Approximate values: calculated results with some random noise added.

Density functional theory with approximate r²SCAN puts the migration barrier (in all three dimensions) for interstitial copper (Cu_i) diffusion in bixbyite O3Sc2 (Ia-3, +1 charge state) at 0.2 eV.
Within approximate r²SCAN, the migration barrier (within the (0 0 1) plane) for interstitial zirconium (Zr_i) diffusion in rhombohedral FOY (R-3m, +4 charge state) (remark: In r2SCAN the search met a form with two or more host atoms on other elements' sites, 3.4 eV under the path's top; The lowest form's or the saddle's largest moves, in the smaller cell and then in HSE06, add up to over 0.8 Å, so HSE06's value is less sure) comes to about 2.9 eV.
The short answer is that the approximate r²SCAN migration barrier (within the (0 0 1) plane) for interstitial tantalum (Ta_i) diffusion in GaN (+2 charge state, unpaired electrons: 1) is about 1.46 eV.
Going by approximate r²SCAN, the migration barrier (in all three dimensions) for Br migration by the interstitial mechanism in GaP (F-43m, zinc-blende, charge +1) should be 1.3 eV.
System: Ga migration by the interstitial mechanism in HfZrO4 (Pc, ordered ferroelectric, charge +3); functional: approximate r²SCAN; migration barrier (along [1 0 0]): 1.6 eV.
Turning to interstitial manganese (Mn_i) diffusion in zinc-blende AsB (F-43m, neutral, unpaired electrons: 3), the approximate HSE migration barrier (in all three dimensions) amounts to 1.27 eV.
According to approximate r²SCAN, the migration barrier (in all three dimensions) for vacancy-assisted diffusion of substitutional magnesium on gallium sites in AsGa (-4 charge state) (remark: The guest and the vacancy have formal charges of one sign, so they may repel, and be kept together only by the definition; In r2SCAN a form with the empty site further from the guest, or the host further rearranged, lies up to 0.2 eV below the lowest compact form; The r2SCAN search in 216 sites also met a path whose top is at only about 1.8 eV) equals 2.6 eV.
In the approximate HSE description of interstitial tantalum (Ta_i) diffusion in SeZn (+2 charge state, unpaired electrons: 3) (remark: If the spin changes on the way, to 1 unpaired electrons, the barrier in r2SCAN could be as low as 1.30 eV), the migration barrier (in all three dimensions) is 1.14 eV.
The approximate r²SCAN result for the migration barrier (in all three dimensions) of vanadium migration by the vacancy mechanism in Mo (Im-3m, bcc, on Mo's site, paired with a vacancy of Mo) is 1.51 eV.
For vacancy-assisted diffusion of substitutional zirconium on silver sites in Ag, we find the approximate r²SCAN migration barrier (in all three dimensions) to be about 1.06 eV.
In the approximate HSE description of interstitial aluminum (Al_i) diffusion in rutile GeO2 (P4_2/mnm, +3 charge state), the migration barrier (along [0 0 1]) is 0.29 eV.
With exchange and correlation described by approximate r²SCAN, the migration barrier (in all three dimensions) for vacancy-assisted diffusion of substitutional titanium on indium sites in bixbyite In2O3 (Ia-3, -2 charge state) (remark: The lowest form's or the saddle's largest moves, in the smaller cell and then in HSE06, add up to over 0.8 Å, so HSE06's value is less sure) is about 2.60 eV.
The predicted migration barrier (in all three dimensions) for interstitial zirconium (Zr_i) diffusion in bixbyite O3Y2 (Ia-3, +2 charge state) (remark: If the spin changes on the way, to 2 unpaired electrons, the barrier in r2SCAN could be as low as 2.01 eV; If the spin changes on the way, to 2 unpaired electrons, the barrier in HSE06 could be as low as 1.94 eV), using approximate HSE, is about 2.00 eV.
If approximate r²SCAN is used for interstitial zirconium (Zr_i) diffusion in 3C-CSi (F-43m, +4 charge state) (remark: In r2SCAN a form with the displaced host atom further from the guest, or the host further rearranged, lies up to 0.5 eV below the lowest compact form), the resulting migration barrier (in all three dimensions) is 2.9 eV.
Q: What is the approximate HSE migration barrier (along [1 0 0]) for W migration by the interstitial mechanism in HfO2 (Pca21, polar orthorhombic, charge +2)? A: 3.21 eV.
The approximate r²SCAN functional places the migration barrier (in all three dimensions) for interstitial magnesium (Mg_i) diffusion in zinc-blende BN (F-43m, +2 charge state) at 1.2 eV.
[approximate HSE] The migration barrier (in all three dimensions) for interstitial aluminum (Al_i) diffusion in Ge (+1 charge state) is 0.64 eV.
Entry for interstitial molybdenum (Mo_i) diffusion in AsGa (+2 charge state, unpaired electrons: 2) (remark: If the spin changes on the way, to 4 unpaired electrons, the barrier in r2SCAN could be as low as 1.17 eV; If the spin changes on the way, to 4 unpaired electrons, the barrier in HSE06 could be as low as 1.20 eV): approximate r²SCAN migration barrier (in all three dimensions) = about 1.6 eV.
